According to ML-r2SCAN meta-GGA, Hf$_8$SiSn$_7$Ru$_{12}$ (P6$_3$mc, hexagonal) has an ε$_2$^inter(0.75 eV) of 15.7. At the ML-r2SCAN meta-GGA level, GaB$_{26}$As$_{27}$ (I-4m2, tetragonal) shows a ⟨ω$_{ph}$⟩ of 426 1/cm.